The (011) face of orthorhombic SrZnAl$_2$S$_5$ (P2$_1$2$_1$2$_1$) was studied in ML-r²SCAN+rVV10, where its ionization energy equals 5.9 eV. Within ML-r²SCAN, the (100) face of monoclinic LuAlSiO$_5$ (C2/c) is found to have an ionization energy of 6.9 eV.